Estimated by a model fitted to DFT

Fd-3m LiGa(111) on P63/mmc Dy(0001) | ML-r²SCAN+rVV10 | work of separation 1.68 J/m²
Pm-3m VIr3(111) on Fm-3m BaO(100) | ML-r²SCAN+rVV10 (remark: this method failed a lab check: work of separation) | work of separation 1.32 J/m²
BiOF (001) covered by Cu2GeTe3 (101) | ML-r²SCAN+rVV10 (remark: this method failed a lab check: work of separation) | work of separation 0.37 J/m²
I4/mcm W5Si3(110) on Pbcn W2C(010) | ML-r²SCAN+rVV10 | work of separation 4.99 J/m²
Mo3Si (100) covered by SrPd2 (100) | ML-r²SCAN+rVV10 | work of separation 2.93 J/m²
Zr2InN (0001) covered by Mo3B2 (110) | ML-r²SCAN+rVV10 | work of separation 5.3 J/m²
B-terminated ScB2 (0001)/Ta (110) interface | ML-r²SCAN+rVV10 (remark: this method has passed no lab check, and failed one on pairs that react) | work of separation 7.71 J/m²
β-W (110) covered by HgIn (01-12) | ML-r²SCAN+rVV10 | work of separation 2.86 J/m²
Hf (10-11) covered by Yb (111) | ML-r²SCAN+rVV10 | work of separation 2.28 J/m²
ScBO3 (10-11) covered by PtAs2 (110) | ML-r²SCAN+rVV10 | work of separation 0.42 J/m²
Fm-3m PtIn2(111) on P42/mnm RuO2(100) | ML-r²SCAN+rVV10 | work of separation 1.23 J/m²
AgScSe2 (10-10) covered by Yb (100) | ML-r²SCAN+rVV10 (remark: this method failed a lab check: work of separation) | work of separation 1.91 J/m²
P-4m2 AlInP2(112) [zincblende (110)] on Fm-3m Na2Se(110) | ML-r²SCAN+rVV10 | work of separation 0.58 J/m²
P63/mmc Ru(10-10) on Pnnm CrB4(100) | ML-r²SCAN+rVV10 | work of separation 5.52 J/m²
Ni (100) covered by CrB (021) | ML-r²SCAN+rVV10 | work of separation 6.05 J/m²
Be(0001) on HfSi(210) (FeB structure) | ML-r²SCAN+rVV10 (remark: this method has passed no lab check, and failed one on pairs that react) | work of separation 2.8 J/m²
Cr5B3 (101) covered by Hf (0001) | ML-r²SCAN+rVV10 | work of separation 5.52 J/m²
ScTaO4 (110) covered by NaAlF4 (010) | ML-r²SCAN+rVV10 | work of separation 1.11 J/m²
ZrMo2O8 (20-1) covered by NdNbO4 (22-1) | ML-r²SCAN+rVV10 | work of separation 1.62 J/m²
Sc3InN (111) covered by TiSe2 (0001) | ML-r²SCAN+rVV10 | work of separation 2.07 J/m²
RbNdS2 (10-14) covered by Pr2O2Te (103) | ML-r²SCAN+rVV10 | work of separation 0.92 J/m²
P42/mnm RuO2(101) on Pm-3m TmIn3(100) | ML-r²SCAN+rVV10 | work of separation 3.03 J/m²
Fm-3m TiC(100) on R-3m Pt3Te4(0001) | ML-r²SCAN+rVV10 | work of separation 0.64 J/m²
CaS (100) covered by TiSi2 (010) [Cmcm] | ML-r²SCAN+rVV10 (remark: this method failed a lab check: work of separation) | work of separation 0.89 J/m²